Neural-network predictions (not simulated directly):

- SrAuScTe3 (No. 63): ML-r2SCAN meta-GGA predicted minimum direct band gap 0.6 eV
- NaMnZr2F11 (No. 12): ML-r2SCAN+U predicted minimum direct band gap 4.6 eV
- Rb2ZnF6 (No. 225): ML-r2SCAN meta-GGA predicted minimum direct band gap 0.7 eV
- YMg2NbBi2O10 (No. 146): ML-r2SCAN meta-GGA predicted minimum direct band gap 1.3 eV